These calculated values have been blurred a little, so none is exact

monoclinic HfO2, complex of titanium at a hafnium site and zirconium at a hafnium site | approximate HSE06 | -1/-2 thermodynamic level (from VBM): 5.53 eV